compound  space group  case  functional  remark  result
Zn2GeO4  Imma  O vacancy  ML-DD-RSH-CAM  further charges may be stable  (+1/0) donor level above the valence band 3.6 eV
Sr3Ca3Si4B12O32  P2, no. 3  -  ML-DFT-r2SCAN  -  static relative permittivity 8
amorphous Sm0.6Ga0.4O1.5 on Si  -  -  ML-r²SCAN with hybrid band edges  a learned potential made the glass; this method failed a lab check; 4f levels left out  conduction band offset (Sm0.6Ga0.4O1.5 minus Si) 1.1 eV
F-43m InAs(110) on P63cm YInO3(10-10)  -  -  ML-r²SCAN+rVV10  this method failed a lab check  ideal work of separation 0.9 J/m^2
film of NbPd3 on AlSb(110)  -  -  ML-r²SCAN with HSE06 band edges  this method failed a lab check  Schottky barrier to the conduction band 0.9 eV
InAsTe3  C2/m, no. 12  -  ML-DFT-r2SCAN  -  predicted bandgap 0.1 eV
solid solution of calcium in molybdenum at a temperature of 800 K  -  -  ML-DFT-r2SCAN  -  segregation free energy at grain boundaries (ΔF_seg) -1.4 eV
Si5O(PO4)6  R-3, no. 148  substitutional indium impurity at the silicon site  ML-r²SCAN with HSE06 band edges  further charges may be stable  (+1/0) donor level above the valence band 0.7 eV